# ML estimates for known or invented materials

When I4̄2d MgGeP₂(001) grown on Amm2 BaTiO₃(100) is calculated with ML-r2SCAN+rVV10 with HSE06 band edges, the E_v(MgGeP₂) - E_v(BaTiO₃) is 2.70 eV. When I4̄2d CdGeAs₂(110) grown on P3₂21 SiO₂(011̄1) is calculated with ML-r2SCAN+rVV10 with HSE06 band edges, the E_v(CdGeAs₂) - E_v(SiO₂) is 3.78 eV. We ran ML-r2SCAN+rVV10 with HSE06 band edges on P4/nmm LaCuOSe(100) grown on Fm3̄m K₂Pt(111) and found that its E_v(LaCuOSe) - E_v(K₂Pt) is 0.24 eV. When Pnma GdGaO₃(100) grown on P2₁/c LaTaO₄(100) is calculated with ML-r2SCAN+rVV10 with HSE06 band edges (remark: 4f levels left out), the E_v(GdGaO₃) - E_v(LaTaO₄) is -0.21 eV. We ran ML-r2SCAN+rVV10 with HSE06 band edges on R3̄m NaTlO₂(101̄4) grown on I4/mmm Na₂HgO₂(001) and found that its E_v(NaTlO₂) - E_v(Na₂HgO₂) is -0.17 eV. When Pca2₁ ZrO₂(110) grown on F4̄3m InAs(110) is calculated with ML-r2SCAN+rVV10 with HSE06 band edges, the E_v(ZrO₂) - E_v(InAs) is -3.11 eV. When P63/mmc BaAgSb(0001) on I4/mcm TlSe(100) is calculated with ML-r2SCAN+rVV10 with HSE06 band edges, the E_v(BaAgSb) - E_v(TlSe) is 0.83 eV. We ran ML-r2SCAN+rVV10 with HSE06 band edges on Fddd Sc2Se3(001) on P-3m1 MgO2H2(0001) and found that its E_v(Sc₂Se₃) - E_v(MgO₂H₂) is 2.65 eV. We ran ML-r2SCAN+rVV10 with HSE06 band edges on R3̄ CrCl₃(0001) grown on Pmn2₁ Cu₂MgSiS₄(010) and found that its E_v(CrCl₃) - E_v(Cu₂MgSiS₄) is -2.32 eV. When P4mm BaTiO₃(100) grown on Cmc2₁ SrBi₂Ta₂O₉(110) is calculated with ML-r2SCAN+rVV10 with HSE06 band edges, the E_v(BaTiO₃) - E_v(SrBi₂Ta₂O₉) is 0.04 eV. When Pm-3m Mg3NF3(100) on F-43m BN(110) is calculated with ML-r2SCAN+rVV10 with HSE06 band edges, the E_v(Mg₃NF₃) - E_v(BN) is 0.18 eV. We ran ML-r2SCAN+rVV10 with HSE06 band edges on Pnma InSbS3(001) on Fm-3m GeTe(110) and found that its E_v(InSbS₃) - E_v(GeTe) is -2.02 eV. When Imma Zn2SnO4(010) [spinel (110)] on P3121 Se(10-10), fit 2 is calculated with ML-r2SCAN+rVV10 with HSE06 band edges, the E_v(Zn₂SnO₄) - E_v(Se) is -1.49 eV. We ran ML-r2SCAN+rVV10 with HSE06 band edges on I4̄2d SiO₂(001) grown on Fd3̄m CoAl₂O₄(110) and found that its E_v(SiO₂) - E_v(CoAl₂O₄) is -2.68 eV. When R3̄m RbSmSe₂(101̄1) grown on P4mm BaTiO₃(100) is calculated with ML-r2SCAN+rVV10 with HSE06 band edges (remark: 4f levels left out), the E_v(RbSmSe₂) - E_v(BaTiO₃) is 1.96 eV. When I4̄2d CuAlS₂(101) grown on P4₂/mnm MgH₂(110) is calculated with ML-r2SCAN+rVV10 with HSE06 band edges, the E_v(CuAlS₂) - E_v(MgH₂) is 1.84 eV.